Within ML-r2SCAN+rVV10, the (11-1) face of monoclinic YScO2(O2) (Cm, #8) is found to have a surface energy of 1.19 J/m2.
orthorhombic HfMn3Rh4 (Fmm2, #42) was studied in ML-DFT-PBEsol, where its phonon-limited resistivity at 300 K equals 38.3 μΩ cm.
Within ML-r2SCAN+rVV10, the (100) surface of Ba4B2Te2S5 (P4/mbm) (from the bulk band edges) is found to have an ionization energy of 4.51 eV.
Within ML-DFT-r2SCAN, glassy 43.9Ga2O3–56.1HfO2 (mol%) (remark: a learned potential made the glass) is found to have a static dielectric constant of 14.2.
amorphous Si76Y17Al7 oxynitride with 48% N was studied in ML-r2SCAN+rVV10 (remark: a learned potential made the glass), where its density equals 3.28 g/cm³.
the (10-13) hexagonal GaBi18Ir6Pt5 surface (P-6c2, #188) was studied in ML-r2SCAN+rVV10, where its work function equals 4.29 eV.
the crystalline Cr3Ca/hafnium oxide interface was studied in ML-DFT-r2SCAN (remark: a learned potential made the glass; this method failed a lab check), where its effective work function equals 3.43 eV.
Within ML-DFT-r2SCAN, AgZr on amorphous ZrO2 with 2 O/nm² between them (remark: a learned potential made the glass; this method failed a lab check) is found to have an effective work function of 3.62 eV.
CaLa2O4 (Pnma) was studied in ML-DFT-r2SCAN, where its mean electron effective mass equals 1.02 m_e.
rhombohedral Rb3Ac3Ce2NpTl8S16 (R-3m, #166) was studied in ML-r2SCAN+rVV10, where its estimated band gap equals 0.71 eV.
triclinic Li13Th11Te12 (P1, #1) was studied in ML-DFT-r2SCAN, where its formation energy equals -0.97 eV/atom.
hexagonal Sc3RuGa3Sn2 (P-62m, #189) was studied in ML-DFT-r2SCAN, where its bulk modulus equals 91 GPa.
Within ML-DFT-HSE06, a missing O atom (V_O) in hexagonal InB3O6 (P6_3mc, #186) (remark: further charges may be stable) is found to have a transition level above valence band (0/-1) of 4.93 eV.
Within ML-r2SCAN+rVV10 with HSE06 band edges, Nb3Te(110) on a Si3Ge(110) [diamond structure (100)] substrate (remark: this method failed a lab check) is found to have an electron barrier of 0.38 eV.
Within ML-HSE06 with spin–orbit coupling, the In0.8125Ga0.1875As0.875Sb0.125/MgS0.9375Te0.0625 heterojunction, (110) orientation, at the in-plane lattice constant of GaSb (remark: this method failed a lab check) is found to have a hole barrier from the first layer into the second of 1.52 eV.
A F dopant on an O site (F_O) in rhombohedral Al3O3N (R-3m, #166) was studied in ML-r2SCAN with HSE06 band edges (remark: further charges may be stable), where its transition level above valence band (+1/0) equals 5.53 eV.
Within ML-r2SCAN+rVV10, an isolated Al solute atom in rhombohedral Sb (R-3m, #166) is found to have a heat of solution from its element of 0.34 eV.
Within ML-DFT-r2SCAN, CsRb2Sb3F18 (P1) is found to have an electronic permittivity of 1.95.
the yttrium dodecaboride/germanium(100) interface was studied in ML-r2SCAN with HSE06 band edges (remark: this method failed a lab check), where its electron barrier equals 0.49 eV.
monoclinic Ca5TaO6 (C2/m, #12) was studied in ML-r2SCAN+U, where its hole mass equals 3.3 m_e.
orthorhombic In3(BF4)F2 (Cmcm, #63) was studied in ML-r2SCAN+rVV10, where its mean electron effective mass equals 0.56 m_e.
tetragonal Ba2In2AgO4 (P4/mmm, #123) was studied in ML-DFT-PBEsol, where its bulk modulus equals 81 GPa.
Within ML-DFT-r2SCAN, S-doped Cu at 400 K is found to have a free energy of segregation to grain boundaries of -1.04 eV.
Within ML-r2SCAN with HSE06's shift, amorphous Si37B34Al19P10 oxide (remark: a learned potential made the glass; this method failed a lab check) is found to have an estimated Tauc gap of 7.49 eV.